| Compound | Space group | Method | E_f [eV/atom] |
|---|---|---|---|
| cubic Pd7S | Fm-3m | ML-HSE06 | -0.08 |